Estimates, from a fitted model

# ML-estimated highest optical phonon frequency [cm⁻¹]; ML-estimated Debye temperature [kelvin]; ML-estimated formation enthalpy [eV/atom]; ML-estimated modulus of rigidity [gigapascals]; ML-estimated volume per atom [Å³]
VFeWO<sub>7</sub>, 1012 347 -2.09 31 14.2
Ba<sub>6</sub>Fe<sub>6</sub>Cu<sub>4</sub>S<sub>6</sub>O<sub>19</sub>, 843 328 -1.92 30 15.7
BAs<sub>0.6</sub>Sb<sub>0.4</sub>, 703 559 -0.02 110 15.3
V<sub>2</sub>Cu<sub>3</sub>HgH<sub>2</sub>O<sub>10</sub>, 1873 342 -1.45 31 11.3
Dy<sub>6</sub>Mg<sub>23</sub>N (Fm-3m), 339 302 -0.18 24 24
VWO4, 795 494 -2.35 90 10.7
SnTe2Al, 295 185 -0.43 16 30
MoFeNbO7, 973 354 -2.19 30 14.8